## SnCr2O4 (space group Fd-3m), (310) surface
ML-r2SCAN+U results
VBM depth below vacuum: 4.48 eV